At the ML-r2SCAN+rVV10 with HSE06 band edges level, La₂Sn₂O₇ (100) covered by Ni₃Sn₄ (100) (remark: this method failed a lab check) shows an electron barrier height of 1.18 eV.
At the ML-PBEsol level, GdMo21At7N29 [P-31m] shows a shear modulus G of 56 GPa.
According to ML-r2SCAN, MgTi₂GaSn₃Sb₆ [Cmm2, #35] has an estimated energy gap of 0.00 eV.
At the ML-r2SCAN+rVV10 level, monolayer SnS on Sb(01-12) shows an unrelaxed work of adhesion of 0.43 J m⁻².
At the ML-r2SCAN+rVV10 with HSE06 band edges level, a film of Re (0001) on Li-ended LiAlO₂ (101) (γ-LiAlO2 structure) shows an electron barrier height of 2.50 eV.
According to ML-r2SCAN+rVV10, a bilayer of SnGeTe₄ (remark: this method failed a lab check) has a separation energy per unit area of 0.322 J m⁻².
At the ML-r2SCAN+rVV10 with HSE06 band edges level, a film of CoAl (110) on TiO₂ (110) (rutile structure) shows an electron barrier height of 0.36 eV.
According to ML-r2SCAN+rVV10, amorphous Zn47Ta43S10 oxide (remark: a learned potential made the glass) has a dens. of 6.52 g/cm^3.
According to ML-r2SCAN with HSE06 band edges, Y on O's site in Bi2Si3O9 [P63/m] (remark: further charges may be stable) has a (0/-1) CTL above the VBM of 3.90 eV.
According to ML-HSE06 + spin-orbit coupling, the interface of ZnO with Al₀.₄₃₇₅Ga₀.₅₆₂₅N, pseudomorphic on ZnO(0001) (remark: this method failed a lab check) has a VBM of the first layer relative to the second layer of 0.26 eV.
At the ML-r2SCAN level, Fe in the Ru matrix (T = 900 K) shows a grain boundary segregation free energy of -0.29 eV.
At the ML-r2SCAN with HSE06 band edges level, LaPt2 on Ge(111) (remark: this method failed a lab check) shows an electron barrier height of 0.51 eV.
At the ML-HSE06 + spin-orbit coupling level, the interface of Si₀.₀₉₃₇₅Ge₀.₉₀₆₂₅ with GaAs₀.₆₂₅Sb₀.₃₇₅, pseudomorphic on GaAs(001) (remark: this method failed a lab check) shows a VBM of the first layer relative to the second layer of -0.01 eV.
At the ML-RPBE level, the (001) surface of Rh₅PdPt₆ [Immm, #71] shows a RPBE-calculated oxygen adsorption energy ΔE_O* of 1.06 eV.
At the ML-r2SCAN level, UPu₄Se₁₀ [I4/m, #87] shows an estimated energy gap of 0.00 eV.
According to ML-r2SCAN on a learned potential's paths, migration of the calcium interstitial in Ca₂CdO₃ [Fdd2, #43] (ion charge: 2, path: the easiest) has a migration energy of 0.68 eV.
According to ML-r2SCAN+rVV10 with HSE06 band edges, KMnF₃ (100) on top of InP (100), coincidence cell 2 has a VBM of the film relative to the substrate of -0.98 eV.
According to ML-r2SCAN, a neutral Ir vacancy in Pb2IrO6 [Pnnm] (Ir-rich) has a formation enthalpy of 5.92 eV.
According to ML-r2SCAN, Hf₂ZrC₂N [P6₃/mmc, #194] has an estimated energy gap of 0.00 eV.
According to ML-r2SCAN, amorphous Ca51La25Zr24 (remark: a learned potential made the glass; the modulus is about 15% above a fully relaxed glass's) has a Young's modulus E of 23.3 GPa.
According to ML-r2SCAN, the (310) surface of Li3B2 [P4/mbm] has a WF of 2.84 eV.
According to ML-r2SCAN+rVV10, TlInS₂ (0001)/Li₂CeN₂ (0001) (remark: this method failed a lab check) has a work of separation per unit area of 0.38 J m⁻².
According to ML-r2SCAN+rVV10, amorphous Ag oxynitride with 19% N (remark: a learned potential made the glass) has a dens. of 7.77 g/cm^3.
At the ML-HSE06 on a learned potential's paths level, vacancy-mediated lead self-diffusion in Pb(CO₃)₂ [P2₁/c, #14] (ion charge: 2, path: the easiest) shows a migration energy of 1.68 eV.
At the ML-r2SCAN level, Na₂CuCl₂F₂ [Cmce, #64] shows a hole eff. mass of 3.4 mₑ.
At the ML model of the study of adsorption in HSE06 (starting from r2SCAN's structures) level, the (01-11) surface of Pd3VS4 [P-3] shows an adsorption energy E_ads of O at the HSE06 level of 1.12 eV.
According to ML-r2SCAN+rVV10, ordered Bi₂Se₀.₅S₂.₅ [P2₁/m, #11] has an electron band mass of 0.31 mₑ.
At the ML-r2SCAN level, the (110) surface of GaTiAsO₆ [Pna2₁, #33] shows a γ_surf of 1.07 J m⁻².
According to ML-r2SCAN+rVV10, CuCdBeAlS₄ [I4̄, #82] has an estimated energy gap of 2.27 eV.
At the ML-r2SCAN+rVV10 level, TbHg (110)/CaO₂ (001) (remark: this method failed a lab check) shows a work of separation per unit area of 6.52 J m⁻².
According to ML-r2SCAN+rVV10, Ba₁₃AgP₂N₅ [C2, #5] has a shear modulus G of 7.7 GPa.
At the ML-r2SCAN+rVV10 level, a film of Rh (001) on AlPO₄ (101̄2) (berlinite structure) (remark: this method failed a lab check) shows an interface separation energy of 0.89 J m⁻².